At the ML-DD-RSH-CAM level, O-site Cl (Cl_{O}) in MgNiO3 [C2/m, monoclinic] (remark: further charges may be stable) shows a transition level above valence band (0/-1) of 2.68 eV.